A fitted model's guesses for real and hypothetical materials (not first-principles results):

We ran ML-DFT-HSE06 on hexagonal In2W3N6 (P6322) and found that its predicted band gap is 0.18 eV.